Crystal	Symmetry	Theory	Result
K4CuAg7Te8	P21/m	ML-r2SCAN+rVV10	hydrostatic bulk modulus 30 GPa
Mo₄ScZr	#216	ML-r²SCAN	elastic constant (C12) 152 GPa
S₇Sr₅	#2	ML-r2SCAN+rVV10 shifted to the HSE06 gap	onset of direct absorption at 1 per μm 3.38 eV
NbPd₉Sc₂	#123	ML-r²SCAN	universal anisotropy index 0.31